These calculated values have been blurred a little, so none is exact

wurtzite BeO, beryllium vacancy next to a V_Be vacancy
functional: approximate HSE06
remark: v_Be–v_Be can rearrange into a lower defect
binding energy (positive if they attract) (v_Be(-1) + v_Be(-1) → v_Be–v_Be(-2)): 0.36 eV

monoclinic HfO2, In_Hf substitution beside a F_O substitution
functional: approximate HSE06
binding energy with pair and constituents neutral: 6.17 eV

Hf0.5Zr0.5O2 in hafnia's polar orthorhombic form, with Hf and Zr in alternate (001) planes, first-neighbour pair formed by F at a site normally held by O and a single Si atom replacing Hf
functional: approximate HSE06
binding energy for all-neutral constituents: 0.79 eV

α-Al2O3, Ge on the Al sublattice and Ga occupying one Al site on neighbouring sites
functional: approximate HSE06
pair binding energy (Ga_Al(0) + Ge_Al(+1) → Ga_Al–Ge_Al(+1)): 0.41 eV

B4 ZnO, complex of Al in place of one Zn atom and substitutional Ga on the Zn sublattice
functional: approximate HSE06
charge-neutral pair binding energy: 0.26 eV

diamond (C), P_C substitutional defect directly beside Mg occupying one C site
functional: approximate HSE06
binding energy (positive if they attract) (between neutral defects): 3.94 eV

silicon, empty Si lattice site paired with the In-on-Si substitution at nearest-neighbour distance
functional: approximate HSE06
binding energy at E_F = mid-gap: 1.72 eV

4H-SiC (P63mc), As occupying one Si site in the first coordination shell of Mg on the Si sublattice
functional: approximate HSE06
complex binding energy, As_Si(+1) + Mg_Si(-2) → As_Si–Mg_Si(-1): 0.98 eV

wurtzite GaN (P63mc), B_Ga-V_Ga complex
functional: approximate HSE06
remark: B_Ga–v_Ga can rearrange into a lower defect
binding energy, neutral complex from neutral partners: 0.48 eV

hexagonal BN, one Be atom in place of a host B atom immediately neighbouring B on the N sublattice
functional: approximate HSE06
energy lowering upon pairing, B_N(-1) + Be_B(-1) → B_N–Be_B(-2): -1.22 eV

zinc-blende GaP, Te at a site normally held by P in the first coordination shell of Si on the Ga sublattice
functional: approximate HSE06
binding energy (attraction positive) for Si_Ga(+1) + Te_P(+1) → Si_Ga–Te_P(+2): -0.43 eV

Si2N2O (Cmc21), vacancy left by a missing O atom paired with the H interstitial at nearest-neighbour distance
functional: approximate HSE06
binding energy associated with v_O(0) + H_i(-1) → v_O–H_i(-1): 0.74 eV

α-SnO (P4/nmm), interstitial H paired with one H atom in an interstitial position at nearest-neighbour distance
functional: approximate HSE06
E_B (neutral): 1.51 eV

zinc-blende BAs, Be_B-V_B pair
functional: approximate HSE06
pair binding energy (Be_B(-1) + v_B(0) → Be_B–v_B(-1)): 0.35 eV

hafnon, HfSiO4, O vacancy paired with the O vacancy
functional: approximate HSE06
pair binding energy for a Fermi level at mid-gap: 0.76 eV

cubic GaSb, Be substituting for Ga next to a Ga vacancy
functional: approximate HSE06
remark: Be_Ga–v_Ga(-1) may not be converged
binding energy (positive if they attract) (between neutral defects): 0.06 eV